Estimated by a model fitted to DFT

Calculations on the V_Hf-Cu_i pair in monoclinic HfO2 with ML-predicted HSE06 (remark: shallow levels aren't counted) yield a thermodynamic +2/+1 level above the valence band of 0.94 eV.